Machine-learning estimates for possibly hypothetical materials (not calculations)

We ran ML-r2SCAN on CaCu₉Ga₄ (space group I4/mcm, No. 140) and found that its K0 is 118 GPa.

When tetragonal Zr₂Si(101)/tetragonal Ti₄O₅(001) is calculated with ML-r2SCAN+rVV10 (remark: this method failed a lab check), the work of separation is 2.29 J m⁻².

We ran ML-r2SCAN+D3 on germanium-silicon-tellurium glass (7 at.% Ge, 17 at.% Si and 76 at.% Te) (remark: a learned potential made the glass) and found that its estimated Eg excluding tail states is 1.10 eV.

When 2L-ZrIrSb₄ is calculated with ML-r2SCAN+rVV10 (remark: this method failed a lab check), the work of separation is 0.470 J m⁻².

We ran ML-r2SCAN+rVV10 with HSE06 band edges on monoclinic Ni₃Sn₄(100) on a cubic Li₂Te(111) substrate (remark: this method failed a lab check) and found that its barrier height ΦBn is 1.32 eV.

When the CdTe(110)/NbCr₂ interface is calculated with ML-r2SCAN, the interfacial energy γ is 1.06 J m⁻².

We ran ML-r2SCAN on Sc4HfN4 (space group I4/m) and found that its ħω_p (r²SCAN) is 3.50 eV.

We ran ML-r2SCAN+rVV10 on orthorhombic ZrSi(010)/hexagonal CdSe(0001)B, fit 2 (remark: this method failed a lab check) and found that its work of separation is 1.24 J m⁻².

When the (0001) surface of Ge6Sb (space group R-3m) is calculated with ML-r2SCAN, the E_vac − EF is 4.57 eV.

We ran ML-r2SCAN on (Hf₀.₅₈Ti₀.₄₂)O₂ glass (remark: a learned potential made the glass) and found that its static dielectric constant is 22.8.

We ran ML-r2SCAN with HSE06 band edges on a Rb monovacancy (V_{Rb}) in RbMg₂(HSmO₄)(SmO₄) (space group P1̄, No. 2) (remark: further charges may be stable; 4f levels left out) and found that its ε(1-/0) − Ev is 1.38 eV.

When LiY₂CuSe₄ (space group P2/m, No. 10) is calculated with ML-r2SCAN, the G is 28.0 GPa.

When the Bi(0001)–1L h-BN interface is calculated with ML-r2SCAN+rVV10, the unrelaxed separation energy per unit area is 0.23 J m⁻².

When 2L-AlTe is calculated with ML-r2SCAN+rVV10 (remark: this method failed a lab check), the work of separation is 0.215 J m⁻².

We ran ML-r2SCAN+rVV10 with HSE06 band edges on monolayer Bi2Te3 on TaN(110) (remark: this method failed a lab check) and found that its barrier height ΦBn is -0.68 eV.

When CuS₆Cl₂ (space group P1̄, No. 2) is calculated with ML-r2SCAN+rVV10, the formation energy is -0.21 eV atom⁻¹.

When the a-Al₂O₃/largely disordered CaNb interface, with 2 interfacial O atoms per nm² is calculated with ML-r2SCAN (remark: a learned potential made the glass; this method failed a lab check), the effective work function (EWF) is 3.18 eV.

We ran ML-LDA on the Zr₃In₃CoPt₃Rh₂Au (0001) surface (space group R3m, No. 160) and found that its E_surf is 1.45 J m⁻².

When the cubic SrO(100)/cubic MgSe(100) heterointerface is calculated with ML-r2SCAN+rVV10 with HSE06 band edges, the VBM of SrO relative to MgSe is -1.50 eV.

When a neutral S monovacancy (V_{S}) in Sr₄Sc₇HfZr₄AsS₂₃ (space group P1, No. 1) (S-rich growth conditions) is calculated with ML-r2SCAN+rVV10, the energy of formation is 4.09 eV.

When the Ba₉As₂Se₆ (111) surface (space group C2/m, No. 12) is calculated with ML-r2SCAN+rVV10, the ionization potential (IP) is 3.06 eV.

When the Er₁₅Mg₉Cu₅Si₆Pd₁₀ (101) surface (space group Pmmn, No. 59) is calculated with ML-r2SCAN, the E_surf is 1.30 J m⁻².

We ran ML-r2SCAN with HSE06 band edges on an As monovacancy (V_{As}) in In₂AlAsP₂ (space group Cc, No. 9) (remark: further charges may be stable) and found that its ε(1-/0) − Ev is 1.13 eV.

When silicon-arsenic-tellurium glass (8 at.% Si, 54 at.% As and 38 at.% Te) is calculated with ML-r2SCAN+D3 (remark: a learned potential made the glass), the ΔEf is 0.10 eV atom⁻¹.